Machine-learning estimates, not calculations

{"compound": "β-Si3N4", "system": "Ge substituting for Si paired with Zr in place of one Si atom", "method": "ML-estimated HSE06", "equilibrium binding energy at mid-gap [eV]": -0.05}
{"compound": "zinc-blende GaAs", "system": "As_Ga-V_Ga pair", "method": "surrogate HSE06", "energy gain upon As_Ga(+1) + v_Ga(-2) → As_Ga–v_Ga(-1) [eV]": 1.47}